Estimates, from a fitted model

# ML-estimated band gap [eV]; ML-estimated formation enthalpy [eV atom⁻¹]; ML-estimated shear modulus G [GPa]; ML-estimated zero-frequency dielectric constant
AgFe(WO4)2: 2.20 -1.9 44 17.9
K3.8Cs0.2GeTe3: 1.97 -0.9 7.1 8.7
Fe1.99Ti0.01O3: 2.17 -1.7 80 23.0
Zn0.9Ga0.1O: 3.35 -1.8 45 8.4
CsAlS2 (space group C2/c): 4.61 -1.6 9 7.3
Sr3P2: 1.38 -1.2 21 16.3
Gd0.99Pr0.01Cl3: 5.66 -2.6 16 9.0
PbRu2P2O11: 1.16 -1.7 42 15.5
K0.9Rb0.1H3Se2O6: 4.81 -1.1 12 7.1
Na2Fe(SeO4)2 (space group P2_1/c): 2.40 -1.4 26 8.7
Sr(ScSe2)2 (space group Fd-3m): 1.84 -2.0 30 16.9
Dy3CuGeSe6.65S0.35 (space group P6_3): 1.86 -1.5 30 15.7
Pb0.84Ag0.16Se: 0.41 -0.43 20 102
Ge0.1Pb0.87Se0.9S0.13: 0.38 -0.47 22 157
BaMg0.94Cd0.06C2O6: 5.89 -2.4 31 7.7
Fe6As4H17O27: 2.60 -1.3 34 9.9
Na2Li3In3Si5S17: 3.10 -1.0 16 9.0
Tl4V0.5P1.5O7: 2.74 -1.8 13 19.2
Rb2Hg3O4 (space group Ibam): 2.53 -0.9 14 9.7
K2.88Na0.12NdCl6: 6.11 -2.4 9 6.5
Li3Cr0.05Bi0.95P2O8: 3.74 -2.4 38 12.5
KCr0.02Yb0.98Se2: 1.87 -1.8 21 10.8
Bi2Ti2SeO10: 3.20 -2.0 42 46.7
ZnH10N4S2: 4.05 -0.26 11 6.1
PtSe0.01S0.99 (space group P4/nmm): 1.04 -0.42 37 13.4
Cs2PdW2S6: 1.50 -0.9 9 8.2
AuIn4.75Br0.25Te8: 0.71 -0.37 14 14.7
Rh0.08Fe1.92O3: 2.07 -1.7 76 22.7
Ba3Ti2O7: 3.56 -3.4 50 32.2
Cd2MnSe5 (space group Pnma): 1.26 -0.53 15 14.8
CLi4: 1.95 -0.04 21 10.3
europium thioaluminate: 2.98 -1.8 25 8.8